Estimated by a model fitted to DFT

ML-estimated r2SCAN+rVV10 gives Fm-3m TaC(100) on Pm-3m Ca3PN(100) (remark: this method failed a lab check: work of separation) a separation work of 1.41 J/m^2.
ML-estimated r2SCAN+rVV10 gives BaAu<sub>2</sub>O<sub>4</sub>(112)/SrAu<sub>2</sub>O<sub>4</sub>(112) a separation work of 1.97 J/m^2.
ML-estimated r2SCAN+rVV10 gives TaRu(111)/TmIn<sub>3</sub>(110) a separation work of 3.4 J/m^2.
ML-estimated r2SCAN+rVV10 predicts that ferroelectric orthorhombic HfO<sub>2</sub>(100)/orthorhombic BiVO<sub>4</sub>(010) has a separation work of 1.79 J/m^2.